| compound | symmetry | system | functional | remark | result |
|---|---|---|---|---|---|
| LaNi₂Sb₂ | P4/nmm, #129 | - | ML-r2SCAN meta-GGA | - | bulk resistivity at room temperature 32 μΩ-cm |
| VPd₂ | Immm, #71 | - | ML-r2SCAN meta-GGA | - | bulk resistivity at room temperature 23 μΩ-cm |
| V3Ir on InAlP2(110) | - | - | ML-r2SCAN meta-GGA | - | interfacial energy 1.1 J m-2 |
| SrVHTeO6 | P21/c | temperature: 300 | ML-r2SCAN meta-GGA | - | isotope-pure κph at T = 300 K, averaged over directions (BTE, r2SCAN) 1.6 W/(m K) |
| a-Al₂O₃ covered by crystalline Hf₃MoN₄, with 2 O/nm² at the interface | - | - | ML-r2SCAN meta-GGA | a learned potential made the glass | rigid work of separation 3.9 J m-2 |
| amorphous Si77Al13B10 oxynitride with 45% N | - | - | ML-r²SCAN+rVV10 | a learned potential made the glass | Young's modulus 146 GPa |
| junction between AlSb and InSb₀.₁₂₅As₀.₈₇₅ (substrate: In₀.₃₇₅Al₀.₆₂₅As(001)) | - | - | ML-HSE06 with spin–orbit coupling | this method failed a lab check | ΔEc (InAs₀.₈₇₅Sb₀.₁₂₅ relative to AlSb) -0.9 eV |
| GeOCl₄ | P2₁/c, #14 | - | ML-r²SCAN+rVV10 | - | E_f -1.0 eV/atom |